crystal & symmetry & system & theory & remark & result \\
\hline
amorphous Zr51Sn49 oxide & - & - & ML-r²SCAN+rVV10 & a learned potential made the glass & mass per unit volume 5.97 g/cc \\
CsGaCdCl6 & P312 & - & ML-r²SCAN+rVV10 & - & hole mass 11.3 mₑ \\
tetragonal Pr$_2$Sc$_{18}$Ti$_9$Ni$_2$C$_{28}$ & I-4 & (110) face & ML-DFT (PBEsol) & - & specific surface energy 1.67 J/m2 \\
triclinic BaNi$_3$CaO$_8$ & P-1 & at 300 K & ML-r²SCAN+U & - & phonon thermal conductivity of the isotopically pure crystal 10.2 W/m-K \\